Estimates for ideal, clean interfaces

At the ML-predicted r2SCAN+rVV10 level, cubic LaNi2(111)/antiperovskite Ti3AlN(111) shows an interfacial work of separation of 2.6 J/m^2.
According to ML-predicted r2SCAN+rVV10, α-V2C(110)/orthorhombic ScAlO3(100) (remark: this method failed a lab check: work of separation) has an interfacial work of separation of 2.92 J/m^2.